A fitted model's guesses for possibly hypothetical materials.

| crystal | symmetry | case | theory | remark | result |
|---|---|---|---|---|---|
| LaScO3/Ba0.5Sr0.5HfO3 on LaYO3(001) | - | - | an ML model of a dielectric-dependent hybrid with spin–orbit coupling | this method failed a lab check | valence band discontinuity ΔE_v (positive if higher in LaScO3) 0.43 eV |
| ScZn11Ge | #12 | - | ML-r²SCAN | - | ρ(300 K) 15.8 micro-ohm cm |
| R-3c Ni3C(01-12) on P-3m1 Ba3MgNb2O9(11-20) | - | - | ML-r2SCAN+rVV10 | this method failed a lab check | separation work 1.62 J m⁻² |
| NH4AgWS4(100) surface | #82 | from the bulk band edges | ML-r2SCAN+rVV10 | - | E_vac − E_VBM 5.97 eV |
| Ta2N3Br | Fmmm | (113) surface | ML-r²SCAN | - | E_vac − E_VBM 6.36 eV |
| MgSc3SnN5 | #1 | - | ML-r²SCAN | - | formation enthalpy -1.47 eV per atom |
| La2Al2I(10-13) surface | #194 | - | ML-r2SCAN+rVV10 | - | vacuum work function 3.28 eV |
| SrCaMgP2 | #36 | O_{P} | ML-HSE | further charges may be stable | E(1+/0) - E_VBM 1.60 eV |
| YAu3(170) surface | #63 | - | ML-GGA-PBEsol | - | specific surface energy 1.13 J m⁻² |
| melt-quenched amorphous Ti17Si67N16 (at.%, ρ = 2.381 g/cm³) | - | - | ML-r2SCAN+rVV10 | a learned potential made the glass | Young modulus 133 GPa |
| HC | #74 | - | ML-HSE | - | estimated band gap 4.96 eV |
| InGaP2(110)/Sr interface | - | - | ML-r²SCAN | - | interfacial energy -2.23 J m⁻² |
| melt-quenched amorphous Ge12As43Se35S10 (at.%) | - | - | ML-r2SCAN+D3 | a learned potential made the glass | formation energy per atom -0.04 eV per atom |
| Li2Nb12Al3Ni4Au3 | #8 | - | ML-r²SCAN | - | bulk modulus B 160 GPa |
| HfO2 covered by PtRu, with 7 interfacial O atoms per nm² | - | - | ML-r²SCAN | a learned potential made the glass | rigid work of separation 2.08 J m⁻² |
| LiSnO(AsO4) | #15 | - | ML-HSE | - | ε_∞ 3.13 |
| Cu(111) on a β-silicon nitride-type Si3N4(0001) substrate | - | - | ML-r2SCAN+rVV10 | this method failed a lab check | ideal work of separation (W_sep) 1.70 J m⁻² |
| Ba2BeP2 | #72 | Be_{P}, growth conditions most conducive to defect formation | ML-r2SCAN+rVV10 with HSE06 band edges | further charges may be stable | formation energy with the Fermi level at midgap 1.76 eV |
| TiScSe(001) surface | #129 | - | ML-r²SCAN | - | specific surface energy 0.54 J m⁻² |
| β-Al0.5In0.5GaO3/β-Al0.75Ga1.25O3 on β-In2O3(−201) | - | - | an ML model of a dielectric-dependent hybrid with spin–orbit coupling | this method failed a lab check | valence band discontinuity ΔE_v (positive if higher in β-Al0.5In0.5GaO3) 0.27 eV |
| K3AgAs4O12 | #87 | - | ML-GGA-PBEsol | - | bulk modulus B 46.4 GPa |
| Eu6Pm4Ga5BO24 | #120 | - | ML-HSE | 4f levels left out | estimated band gap 3.02 eV |
| In0.9375Ga0.0625As0.25P0.75/Ga0.1875Al0.8125As heterojunction, coherently strained to (110)-oriented In0.5Ga0.5As | - | - | ML-HSE06 with spin–orbit coupling | this method failed a lab check | valence band discontinuity ΔE_v (positive if higher in In0.9375Ga0.0625As0.25P0.75) 0.04 eV |
| Sn0.125Ge0.875/Ge0.5Si0.5 heterojunction, coherently strained to (001)-oriented Si0.1875Ge0.8125 | - | - | ML-HSE06 with spin–orbit coupling | this method failed a lab check | conduction band discontinuity ΔE_c (positive if higher in Si0.5Ge0.5) -0.21 eV |